# ML estimates for known or invented materials (not calculations)

[ML-r2SCAN+SOC] ReRb3Sb2F20 (space group P2_1): spin-splitting coefficient αCB = 0.070 eV Å
[ML-r2SCAN+SOC] AuRb4I3 (space group Cmmm): spin-splitting coefficient αCB = 0.000 eV Å
[ML-r2SCAN+SOC] CdICl (space group Pnma): spin-splitting coefficient αCB = 0.000 eV Å
[ML-r2SCAN+SOC] CsAgGeSeS2 (space group C2/m): spin-splitting coefficient αCB = 0.000 eV Å
[ML-r2SCAN+SOC] Hf7CaN10 (space group Cmcm): spin-splitting coefficient αCB = 0.000 eV Å
[ML-r2SCAN+SOC] SnHgSr2 (space group Fm-3m): spin-splitting coefficient αCB = 0.000 eV Å
[ML-r2SCAN+SOC] C7H5KOIr (space group P-1): spin-splitting coefficient αCB = 0.000 eV Å
[ML-r2SCAN+SOC] C14H6Bi2O4 (space group P-1): spin-splitting coefficient αCB = 0.000 eV Å
[ML-r2SCAN+SOC] YAgRuO4 (space group Cmmm): spin-splitting coefficient αCB = 0.000 eV Å
[ML-r2SCAN+SOC] Ca4Pu3ThN8 (space group Fmm2): spin-splitting coefficient αCB = 0.246 eV Å
[ML-r2SCAN+SOC] BiNaSeS (space group R3m): spin-splitting coefficient αCB = 0.183 eV Å
[ML-r2SCAN+SOC] LuNbO4 (space group I4_1/amd): spin-splitting coefficient αCB = 0.000 eV Å
[ML-r2SCAN+SOC] C10H17Cl5ORuTe2 (space group P-1): spin-splitting coefficient αCB = 0.000 eV Å
[ML-r2SCAN+SOC] BaRb2O2 (space group P-3m1): spin-splitting coefficient αCB = 0.000 eV Å
[ML-r2SCAN+SOC] W2Hf2Ba5O15 (space group P-3m1): spin-splitting coefficient αCB = 0.000 eV Å
[ML-r2SCAN+SOC] AlCaGeN3 (space group Cc): spin-splitting coefficient αCB = 0.052 eV Å
[ML-r2SCAN+SOC] CeLiNaCl6 (space group R-3): spin-splitting coefficient αCB = 0.000 eV Å
[ML-r2SCAN+SOC] Fr2Cs2RbNaF6 (space group P-4b2): spin-splitting coefficient αCB = 0.044 eV Å
[ML-r2SCAN+SOC] Fr2RbScF6 (space group Fm-3m): spin-splitting coefficient αCB = 0.000 eV Å
[ML-r2SCAN+SOC] SrAs2Se4 (space group Iba2): spin-splitting coefficient αCB = 0.208 eV Å
[ML-r2SCAN+SOC] Rb3K4CsB8H32 (space group R-3m): spin-splitting coefficient αCB = 0.000 eV Å
[ML-r2SCAN+SOC] YTeO3F (space group P-1): spin-splitting coefficient αCB = 0.000 eV Å
[ML-r2SCAN+SOC] C16H24Cl2Br2O4 (space group P-1): spin-splitting coefficient αCB = 0.000 eV Å
[ML-r2SCAN+SOC] Ag6In3P3S10 (space group P2_12_12_1): spin-splitting coefficient αCB = 0.090 eV Å